| Formula | Symmetry | Method | Highest electromechanical coupling constant K² (thickness mode) [%] |
|---|---|---|---|
| TlPuO2(CO3) | Pmn2_1, No. 31 | ML-r2SCAN and HSE06 | 1.99 |
| K2BeCr2Ag2S6 | I-4m2, No. 119 | ML-r2SCAN+rVV10 and r2SCAN | 0.26 |
| AgAlCr4Se8 (silver aluminum chromium selenide) | F-43m, No. 216 | ML-r2SCAN and HSE06 | 0.06 |
| RbCa(CO3)F | P-6m2, No. 187 | ML-r²SCAN | 0.09 |
| Ba2Ca2BiSbS | I4mm, No. 107 | ML-r2SCAN+rVV10 and r2SCAN | 0.14 |
| MgBe3Se4 (magnesium beryllium selenide) | P-43m, No. 215 | ML-r2SCAN+rVV10 and r2SCAN | 0.28 |
| AlBPN | R3m, No. 160 | ML-r²SCAN | 1.17 |
| Ni2AlTaO6 | R3 | ML-r2SCAN+U and HSE06 | 4.03 |
| La5Mo4O16 (lanthanum molybdenum oxide) | P1, No. 1 | ML-r2SCAN+U and PBEsol+U | 0.36 |
| ordered ZnSnAs0.5P1.5 | C2, No. 5 | ML-r2SCAN+rVV10 and r2SCAN | 0.02 |
| Y2ScLaS6 | R3 | ML-r²SCAN | 0.65 |
| AgIn3P2S2 | P-4m2, No. 115 | ML-r2SCAN+rVV10 and r2SCAN | 0.75 |
| ScV(P2O7)2 | P1, No. 1 | ML-r2SCAN+U and HSE06 | 1.01 |
| Na6AsS5I | Cc, No. 9 | ML-r²SCAN | 3.82 |
| MnV2O4 (manganese vanadium oxide) | C222_1, No. 20 | ML-r2SCAN+U and HSE06 | 0.01 |
| Ag3In2AlSe6 | I-4 | ML-r²SCAN | 1.25 |